Rough figures, taken from calculations and perturbed at random

approximate r²SCAN gives S_i migration in cubic aluminum arsenide [F-43m, cubic] (zinc-blende, net charge 0) a migration barrier for 3D percolation of 0.59 eV.
approximate r²SCAN gives Al migration by the interstitial mechanism in ZrO2 [P42/nmc] (tetragonal, charge +3) (remark: 1 of the search's elastic bands or relaxations gave no result, which could hide a lower path; The r2SCAN search in 96 sites also met a path whose top is at only about 2.1 eV) a barrier to migration along the (0 0 1) plane of 3.1 eV.